Learned estimates of DFT results for real and hypothetical materials (not calculations).

amorphous Y40Si37B13Al10 oxide by ML-r2SCAN+rVV10 (remark: a learned potential made the glass) → Young's modulus (Y) 90 GPa
amorphous 66B2O3–34La2O3 (mol%) by ML-r2SCAN+rVV10 (remark: a learned potential made the glass) → Young's modulus (Y) 66 GPa
amorphous Si3Te64S33 by ML-r2SCAN+rVV10 (remark: a learned potential made the glass) → Young's modulus (Y) 17.6 GPa
amorphous Al42Si30Nb28 oxide by ML-r2SCAN+rVV10 (remark: a learned potential made the glass) → Young's modulus (Y) 84 GPa
amorphous 22.7Al2O3–40SiO2–26.7GeO2–10.7B2O3 (mol%) by ML-r2SCAN+rVV10 (remark: a learned potential made the glass) → Young's modulus (Y) 67 GPa
amorphous Zr49La46Ba5 oxide by ML-r2SCAN+rVV10 (remark: a learned potential made the glass) → Young's modulus (Y) 97 GPa
amorphous Mg65Zn35 oxide by ML-r2SCAN+rVV10 (remark: a learned potential made the glass) → Young's modulus (Y) 109 GPa
a-Hf0.5La0.39Si0.11OxNy (N/(N+O) = 0.49) by ML-r2SCAN+rVV10 (remark: a learned potential made the glass) → Young's modulus (Y) 111 GPa